Surrogate-model predictions

* diamond cubic Si [Fd-3m], extra, interstitial cobalt atom next to interstitial hydrogen: ML-HSE06 Fermi-level-dependent binding energy at the conduction band's bottom 1.21 eV
* Ge-I, complex of a N atom occupying a Ge site and interstitial F: ML-estimated HSE06 binding energy (positive if they attract) (N_Ge(+1) + F_i(-1) → N_Ge–F_i(0)) 1.13 eV
* ZB GaAs, complex of a La_Ga substitution and an arsenic vacancy: surrogate HSE06 binding energy when E_F lies at the valence band's top 0.93 eV
* β-Ga2O3 [C2/m], complex of substitutional Si on the Ga sublattice and Sr at a Ga site: surrogate HSE06 binding energy (positive if they attract) (Fermi level at the conduction band's bottom) 0.56 eV
* polar orthorhombic HfO2 [Pca21], complex of a W_Hf substitution and a V_Hf vacancy: surrogate HSE06 charge-neutral pair binding energy 4.12 eV
* Hf0.5Zr0.5O2 in hafnia's polar orthorhombic form, with Hf and Zr in alternate (001) planes, Y on Zr's site next to interstitial Li: surrogate HSE06 binding energy at E_F = mid-gap 0.21 eV
* 4H-SiC, Bi_C-Ga_Si complex: ML-HSE06 binding energy with pair and constituents neutral 3.18 eV
* wurtzite GaN [P63mc], Mn_Ga-Zn_Ga complex: estimated HSE06 binding energy (positive if they attract) (Mn_Ga(+1) + Zn_Ga(-1) → Mn_Ga–Zn_Ga(0)) 0.67 eV
* monoclinic ZrO2 [P21/c], 1NN complex of the Cl_O substitutional defect with S substituting for O: ML-estimated HSE06 binding energy (positive if they attract) (Cl_O(+1) + S_O(+4) → Cl_O–S_O(+5)) 0.09 eV
* bixbyite In2O3 [Ia-3], S on O's site next to Sn on In's site: surrogate HSE06 fixed-charge binding energy (q = +5) -1.43 eV
* wurtzite AlN, lanthanum substituting for aluminum paired with an extra, interstitial nitrogen atom: ML-predicted HSE06 binding energy (positive if they attract) (Fermi level at the valence band's top) 0.23 eV
* θ-Al2O3, interstitial Cr immediately neighbouring interstitial Al: ML-estimated HSE06 binding energy (attraction positive) for Al_i(+3) + Cr_i(+1) → Al_i–Cr_i(+4) -0.99 eV
* zinc-blende InP, first-neighbour pair formed by a vacant P site and Nb occupying one In site: surrogate HSE06 E_B (neutral) 1.05 eV
* rutile SnO2, 1NN complex of Zr at a site normally held by Sn with S substituting for O: estimated HSE06 binding energy (positive if they attract) (S_O(+6) + Zr_Sn(0) → S_O–Zr_Sn(+6)) 0.66 eV
* β-Si3N4 [P63/m], Hf on Si's site next to interstitial Mn: surrogate HSE06 binding energy of the neutral pair 0.62 eV
* CuAu-type InGaAs2, Hf at a Ga site paired with Ti at an In site, an ordered alloy: ML-HSE06 binding energy (positive if they attract) (Fermi level at the valence band's top) -0.22 eV
* hexagonal GeO2, Mg substituting for Ge next to an O interstitial: ML-predicted HSE06 binding energy (attraction positive) for Mg_Ge(0) + O_i(0) → Mg_Ge–O_i(0) 2.17 eV
* alpha-CaF2, nearest-neighbor pair of O substituting for F and substitutional Al on the Ca sublattice: ML-predicted HSE06 stabilization energy of the pair in Al_Ca(+1) + O_F(-1) → Al_Ca–O_F(0) 1.42 eV
* α-quartz SiO2, Y in place of one Si atom beside a S_O substitution: ML-HSE06 defect-pair binding energy for S_O(+1) + Y_Si(+2) → S_O–Y_Si(+3) 4.07 eV
* hexagonal La2O3, complex of substitutional Ga on the O site and the Co_i defect at nearest-neighbour separation: ML-predicted HSE06 pair binding energy at total charge -1 1.02 eV